Machine-learning estimates, not calculations

ML-predicted r2SCAN+rVV10 run on film of hexagonal Tc(0001) on orthorhombic InS(010) (remark: this method failed a lab check: work of separation) finished: work of separation per unit area = 2.94 J m-2
ML-predicted r2SCAN+rVV10 run on film of tetragonal CoPt(100) on cubic ScSe(100) finished: work of separation per unit area = 2.56 J m-2